Within ML-r²SCAN, Y6CuSe3S2 [C2/m] is found to have an energy of formation of -1.9 eV per atom. Within ML-r²SCAN, La2Fe2Al [P4/mbm] is found to have a plasma frequency of 2.5 eV. Within ML-r²SCAN, the (2-1-16) LuZn2SbO6 surface [R-3, rhombohedral] is found to have an ionization potential of 6.0 eV. S in Cu at 750 K was studied in ML-r²SCAN, where its free energy of segregation to grain boundaries equals -0.9 eV. HgTiO(AsO4) [Pnna, orthorhombic] was studied in ML-r²SCAN, where its mean electron mass equals 1.4 electron masses. the (100) Cs2AsSe2 surface [Cmmm, orthorhombic] was studied in ML-r²SCAN, where its ionization potential equals 3.4 eV. amorphous gallium-zirconium-selenium (26 at.% Ga, 14 at.% Zr and 60 at.% Se) was studied in ML-r2SCAN+rVV10 (remark: a learned potential made the glass), where its Young's modulus equals 38 GPa. Within ML-r2SCAN+rVV10 with HSE06 band edges, monolayer WSSe (S side down) on a Ti2CCl2 electrode (remark: this method failed a lab check) is found to have an electron barrier of 0.7 eV. Within ML-r²SCAN, KRb8RePoO10 [I-4, tetragonal] (for T = 300 K) is found to have an isotopically pure lattice thermal conductivity of 0.6 W/(m K). Ir(001) on MgSiN2(010) (β-NaFeO2 structure) was studied in ML-r2SCAN+rVV10 (remark: this method failed a lab check), where its work of separation equals 2.7 J/m². ordered BaRhSb0.5P0.5 [P-6m2, hexagonal] was studied in ML-HSE, where its predicted band gap equals 0.0 eV. Within ML-RPBE, the (01-1) Cu3Si3B2 surface [P-1, triclinic] is found to have an adsorption energy of OH by RPBE of -0.9 eV.